Estimates, from a fitted model

# ML-estimated volume per atom [Å³]
FePRh2 | 12.79
NaGe4Rh5 | 15.18
C8H5Cl2AsO2S4 | 14.72
Al7As10I (#189) | 23.5
MgGd2Te4 | 33.6
Eu4Si2Cs4F5 | 28.2
Gd3ONTe2 | 23.7
CsV4Se8BrO24 | 15.22
Rb3BO | 32.7
lithium cobalt oxide Li2Co2O3 | 9.82
lithium gallium indium telluride LiGa0.79In0.21Te2 | 29.7
Sc11Ta3O24 | 11.56
intermetallic Pr5Cd3 | 30.0
KYI4O12 | 16.11
LiSi2Pt (#225) | 14.19
Sr2Sb2H10MnCl2O11 | 11.80